Surrogate-model predictions for possibly hypothetical materials (not calculations)

With ML-r2SCAN+rVV10, we obtain for Bi₂H₁₀Eu₂N₂O (P2₁/c, no. 14) a formation energy of -0.6 eV atom⁻¹.